Estimates from a network trained on simulations for possibly hypothetical materials (not first-principles results):

Calculations on Sr3Y2Ge3O12 [Ia-3d] (at 300 K) with ML-r2SCAN yield a κ_lat without phonon-isotope scattering of 5 W/(m·K). With ML-r2SCAN, we obtain for orthorhombic HgCs2Ge [#63] (temperature: 300) a κL (avg., isotopically pure, 300 K, r2SCAN-BTE) of 0.4 W/(m·K).